At the ML-r2SCAN+U level, Mg2CrO2(BO3) (Pbam) shows an electron band mass of 3.7 mₑ. At the ML-r2SCAN+rVV10 level, monoclinic C₇H₄AgNO₂S₂ (P2₁/c) shows an electron band mass of 4.5 mₑ.